{"compound": "monolayer GaTe on TaN(100)", "method": "ML-r2SCAN+rVV10 with HSE06 band edges", "remark": "this method failed a lab check", "electron barrier height [eV]": 0.5}